Approximate values from a learned model for known or invented materials (not simulated directly)

barium bismuth iron oxide BaBiFe2O5 (space group Pmma, #51) by ML-r2SCAN+U => elastic stiffness C44 36.9 GPa